# Approximate values from a learned model

[ML-r2SCAN+rVV10] interface between tin (100) and MoSi-terminated pentamolybdenum trisilicide (110) (W5Si3 structure) (remark: this method failed a lab check): work of separation = 2.44 J/m²
[ML-r²SCAN] C9H6O (P212121, #19): formation energy = -0.04 eV per atom
[ML-GGA-PBEsol] ordered Ta0.5Nb0.5Mo3 (P4/mmm, #123), (001) surface plane: surface energy = 3.32 J/m²
[ML-r²SCAN] crystalline NbTiC2/a-ZrO2, interfacial oxygen 4.5 nm⁻² (remark: a learned potential made the glass): unrelaxed work of separation = 3.75 J/m²
[ML-r2SCAN+rVV10] Rb2Pd3S4 (Fmmm, #69), Pd–Rb exchange defect, charge: 0: energy to exchange two nearby atoms = 3.23 eV
[ML-r²SCAN] TiMn8 (P4/mmm): shear modulus = 52 GPa
[ML-r2SCAN+rVV10] Bi2SiSe5 (P21/c) (remark: without LO-TO splitting): highest zone-center phonon = 451 cm⁻¹
[ML-r²SCAN] LiEuPS4 (I41/acd, #142): electron effective mass = 1.69 electron masses
[ML-GGA-PBEsol] Nb3Si4 (I4/mmm, #139): shear modulus = 125 GPa
[ML-HSE] ordered Hg0.25Zn0.75Se (Pmn21, #31), Fe incorporated on the Zn sublattice (Fe_{Zn}) (remark: further charges may be stable): transition level above valence band (+1/0) = 0.40 eV
[ML-r2SCAN+rVV10 with HSE06 band edges] tetragonal terbium oxytelluride (103)/cubic boron arsenide (110) heterointerface, fit 3 (remark: 4f levels left out): valence offset (film less substrate) = -0.45 eV
[ML-r²SCAN] amorphous Fe42P25Co33 alloy (remark: a learned potential made the glass; the modulus is about 15% above a fully relaxed glass's): Young's modulus = 161 GPa
[ML-r2SCAN with HSE06 band edges] SrAl2O4 (Pnma), O vacancy (remark: further charges may be stable): transition level above valence band (+1/0) = 4.26 eV
[ML-r2SCAN+rVV10 with HSE06 band edges] monolayer hafnium diselenide/aluminum (110) interface (remark: this method failed a lab check): electron barrier = 0.20 eV
[ML-r2SCAN+rVV10] Pa-3 PdAs2(110) on P4/mmm CuPd(101) (remark: this method failed a lab check): work of separation = 2.50 J/m²
[ML-r²SCAN] SrCo2In9 (P6/mmm, #191), (10-10) surface plane: surface energy = 0.74 J/m²
[ML-HSE] Sr7W4O19 (C2/m, #12): estimated band gap = 4.08 eV
[ML-HSE06 on a learned potential's paths] Pb2HfO6 (Pbcn, #60), Hf_{i} migration, ion charge: 2, path: the easiest: migration barrier = 1.75 eV
[ML-r²SCAN] amorphous 55.2In2O3–35.2Ga2O3–9.5ZnO (mol%) (remark: a learned potential made the glass): static dielectric constant = 14.5
[ML-r²SCAN] PmAg2Ge (Fm-3m), (211) surface: surface energy = 0.87 J/m²
[ML-r2SCAN+rVV10] P63/mmc MnBi(10-10) on Fm-3m Cu(110) (remark: this method failed a lab check): work of separation = 1.90 J/m²
[ML-r2SCAN+rVV10] GdC2S4·3H2O (P-1): estimated band gap = 3.18 eV
[ML-r²SCAN] Nd6OsTe2 (P-62m, #189): formation energy = -0.82 eV per atom
[ML-r²SCAN] InPtAl (Pnma), (011) surface: work function = 4.15 eV
[ML-r²SCAN] Ba4Sr4Si2Se (C2/m, #12): estimated band gap = 0.00 eV
[ML-HSE] Ag2MnSnSe2S2 (Fmm2): estimated band gap = 1.20 eV
[ML-r2SCAN+rVV10] a-Sn5Se85S10 (remark: a learned potential made the glass): formation energy = 0.06 eV/atom
[ML-r2SCAN+rVV10] BaCa2S3 (P-3m1), at 300 K: isotopically pure lattice thermal conductivity = 5.4 W/(m K)
[an ML model of a learned potential] amorphous 87SiO2–13La2O3 (mol%): density = 3.17 g/cm³
[an ML model of a learned potential] a-Sb29As6S42Se23: density = 4.23 g/cm³
[an ML model of a learned potential] a-Ge26Se55S19: density = 3.50 g/cm³
[ML-r²SCAN] Cs4Te3NS2 (Pm, #6): electronic permittivity by r2SCAN = 4.90